Neither calculated nor measured, every value below is a machine-learned model's estimate of what the named method would find. Some random noise has been added.

The table lists the ML-predicted r2SCAN segregation energy (energy change on moving the dopant from inside the semiconductor to its most stable interface site) for C substituting for Si in the interfacial region of Ta2Co/Si(111) (remark: an idealized interface) as about -0.6 eV.
The pair binding strength (energy by which the neutral pair lies below its separate neutral constituents) for the Ag_i defect and a single Si atom replacing N on neighbouring sites in BN (F-43m), according to ML-predicted HSE06, is 6.0 eV.
Checked the ML-predicted r2SCAN relaxed separation energy per unit area for a layer of Pd(111) on a substrate of ZrO2(-111) (baddeleyite structure) with F at 1/4 monolayer coverage sandwiched between them (remark: not checked against measurements) and got about 1.1 J/m².
For the Fe(110)/O-ended PdCoO2(0001) (delafossite structure) junction incorporating C at an areal density of 8.8 nm^-2 (remark: this method has passed no lab check, and failed one on pairs that react), the relaxed interfacial work of separation expected from ML-predicted r2SCAN+rVV10 is 2.96 J/m2.
The ML-predicted HSE06 result for the neutral-pair binding energy (positive when the pair is more stable than its separate neutral parts) of the Ti_i defect next to interstitial Pd in zinc-blende GaP is 1.18 eV.
